| Crystal | Space group | Theory | Result |
|---|---|---|---|
| cubic TiPtGe(110)/cubic GeTe(100) interface | - | ML-r2SCAN+rVV10 with HSE06 band edges | valence offset (film less substrate) -0.52 eV |
| Y7AlW8O32 | P1 | ML-r2SCAN+U | hole mass 8.8 m_e |